ML estimates for known or invented materials (not calculations):

Interstitial Mg (Mg_{i}) in Cu2CdGeSe4 (space group I-42m) was studied in ML-r²SCAN with HSE06 band edges (remark: further charges may be stable), where its donor level (1+/0) above E_v equals 0.82 eV.
amorphous Mo0.92Zn0.08 was studied in ML-r2SCAN (remark: a learned potential made the glass), where its ρ equals 9.78 g/cm³.
tungsten disulfide (0001) grown on barium stannate (100) was studied in ML-r²SCAN+rVV10 (remark: this method failed a lab check), where its interfacial work of separation equals 0.52 J m-2.
Within ML-r2SCAN, NaB2Cu6 (space group P6/mmm) is found to have a modulus of rigidity (G) of 47.4 GPa.
Within ML-r2SCAN, Nb6Ni16Si7 (space group Fm-3m) is found to have a plasma energy of 1.86 eV.
The (111) surface of MnNi6Al (space group Fm-3m) was studied in ML-r2SCAN, where its vacuum work function equals 4.77 eV.
Within ML-r²SCAN+rVV10 with HSE06 band edges, a BaCu2S2(100)/orthorhombic barium titanate (010) junction is found to have a valence band discontinuity ΔE_v (positive if higher in BaCu2S2) of 2.79 eV.
the amorphous hafnium silicate–NbSn interface, with 2 interfacial O atoms per nm² was studied in ML-r2SCAN (remark: a learned potential made the glass), where its unrelaxed W_ad equals 0.84 J m-2.
the amorphous alumina–largely disordered Be3Ta interface was studied in ML-r2SCAN (remark: a learned potential made the glass), where its unrelaxed W_ad equals 3.36 J m-2.
the sodium tantalate/PbTi0.25Ge0.75O3 heterojunction, strained to SrTiO3 (001) was studied in an ML model of a dielectric-dependent hybrid+SOC (remark: this method failed a lab check), where its valence band discontinuity ΔE_v (positive if higher in NaTaO3) equals -1.28 eV.
MgHfGa4 (space group Immm) was studied in ML-r2SCAN, where its intrinsic resistivity at 300 K equals 21.6 μΩ cm.
Substitutional N on the O site (N_{O}) in Ba3(BO3)P (space group P6_3/mmc) was studied in ML-DD-RSH-CAM (remark: further charges may be stable), where its acceptor level (0/1-) above E_v equals 0.92 eV.
FeTiVO6 (space group P4_2nm) was studied in ML-r²SCAN+U, where its effective mass of electrons equals 3.0 m_0.
Within an ML model of a dielectric-dependent hybrid+SOC, Ca0.5Pb0.5HfO3/AgTa0.25Sb0.75O3 on NdGaO3(001) (remark: this method failed a lab check) is found to have a conduction band discontinuity ΔE_c (positive if higher in AgTa0.25Sb0.75O3) of -2.71 eV.
Within ML-r2SCAN, amorphous Si0.56Al0.25La0.19O1.78 (remark: a learned potential made the glass) is found to have an estimated gap with tail states of 4.37 eV.
Zn2WO4 (space group C2/m) was studied in ML-r²SCAN0 (remark: without LO-TO splitting), where its maximum zone-center phonon frequency (no LO-TO splitting) equals 868 1/cm.
Within ML-r²SCAN+rVV10, silver bromide (100) grown on strontium hydride (100), lattice match 2 (remark: this method failed a lab check) is found to have an interfacial work of separation of 0.97 J m-2.
K2Ba3Mo3Re2O20 (space group I4_1/a) was studied in ML-r²SCAN, quasi-harmonic to first order, where its r²SCAN orientation-averaged coefficient of linear thermal expansion at room temperature equals 16.6 ppm/K.
Within ML-r2SCAN, amorphous Co80B17Fe3 (remark: a learned potential made the glass) is found to have an energy of formation from the elements of 0.05 eV/atom.
Ga3CoNi2SbAs2 (space group P-31m) was studied in ML-r2SCAN, where its heat of formation equals -0.21 eV/atom.
Interstitial Sc (Sc_{i}) in Sc2S3 (space group Fddd) (in the growth that favours it most) was studied in ML-r²SCAN with HSE06 band edges (remark: further charges may be stable), where its formation energy ΔE_f with the Fermi level at the center of the bandgap equals -1.94 eV.
Within ML-r²SCAN with HSE06 band edges, the interface between zirconium dodecaboride and 6H-SiC(000-1) (remark: this method failed a lab check) is found to have a Φ_Bn of 1.50 eV.
Ag4Al3W3O12 (space group P-43n) was studied in ML-r2SCAN (remark: without LO-TO splitting), where its maximum zone-center phonon frequency (no LO-TO splitting) equals 881 1/cm.
Within ML-r²SCAN+rVV10, HgInGaTe4 (space group I-4) is found to have a valence-band hole effective mass of 0.47 m_0.
The (0001) surface of PbBi2Se4 (space group R-3m) was studied in ML-r²SCAN+rVV10, where its ionization energy equals 6.06 eV.
Within ML-r²SCAN with HSE06 band edges, the interface between PdCu and Cd2SeTe(001) (remark: this method failed a lab check) is found to have a Φ_Bn of 0.10 eV.
Within ML-r²SCAN+U, a (110)-oriented Ca2FeVO6 surface (space group P2_1/c) (from the bulk band edges) is found to have an ionization energy of 5.82 eV.
a (101)-oriented KH2CrO2 surface (space group P-1) (from the bulk band edges) was studied in ML-HSE06, where its ionization energy equals 4.28 eV.
amorphous Ta0.53Hf0.47O2.27 was studied in ML-r²SCAN+rVV10 (remark: a learned potential made the glass), where its tensile modulus equals 115 GPa.
Within ML-r²SCAN+rVV10, InAsSe3S (space group P1) is found to have an effective mass of electrons of 0.72 m_0.
Within ML-HSE06+SOC, the InGaAs (In content 43.75%)/InAlAs (In content 37.5%) heterojunction, strained to In0.375Al0.3125Ga0.3125P (110) (remark: this method failed a lab check) is found to have a conduction band discontinuity ΔE_c (positive if higher in In0.375Al0.625As) of 0.27 eV.
Within ML-r2SCAN, BaZnOTe (space group P6_3mc) is found to have an estimated E_gap of 2.53 eV.